ML-r2SCAN+rVV10 gives triclinic Cu6 Ge3 In2 Se13 (#2) an E<sub>f</sub> of -0.3 eV/atom.

ML-r2SCAN with HSE06 band edges predicts that the interface between MnB and 4H-SiC(000-1) (remark: this method failed a lab check) has an n-type Schottky barrier height of 1.2 eV.

ML-r²SCAN predicts that trigonal Hg2 Mg7 (01-11) (#164) has a WF of 3.7 eV.

ML-r²SCAN gives Sc<sub>3</sub>Ir on an a-HfO<sub>2</sub> substrate, with 7 interfacial O atoms per nm² (remark: a learned potential made the glass; this method failed a lab check) an effective work function (EWF) of 3.4 eV.

ML-r2SCAN with HSE06's shift predicts that amorphous Hf<sub>25.3</sub>Al<sub>7.4</sub>La<sub>6.2</sub>O<sub>40.9</sub>N<sub>20.1</sub> (remark: a learned potential made the glass; this method failed a lab check) has an estimated Tauc gap of 3.7 eV.

ML-DD-r2SCANH with spin-orbit coupling gives Al7ZnIn2SN9 (P3) an estimated E<sub>gap</sub> of 4.0 eV.

ML-r²SCAN gives amorphous B52Al24H24 at 2.640 g/cm³ (remark: a learned potential made the glass) a DC dielectric constant of 16.

ML-r²SCAN gives tetragonal Al1 Bi1 Pd2 Y2 (#122) an effective mass (holes) of 0.6 m0.

ML-r²SCAN gives monoclinic Ca1 Pt5 Si12 (#12) an E<sub>f</sub> of -0.5 eV/atom.

ML-r2SCAN+rVV10 gives monoclinic Bi1 Br1 Si1 (31-2) (#12) a WF of 4.6 eV.

ML-r²SCAN gives tetragonal Fe2 Si1 Ta1 (#139) an ω<sub>p</sub> of 3.8 eV.

ML-HSE06 predicts that amorphous Si<sub>21.5</sub>Al<sub>15.2</sub>Ta<sub>2.3</sub>O<sub>39.6</sub>N<sub>21.3</sub> (remark: a learned potential made the glass) has an estimated E<sub>g</sub> (with band tails) of 4.1 eV.